compound; theory; remark; interfacial work of separation [J/m2]
bilayer LuTeBr; ML-r2SCAN+rVV10; this method failed a lab check; 0.225
stack of two CoAgAs monolayers; ML-r2SCAN+rVV10; this method failed a lab check; 0.459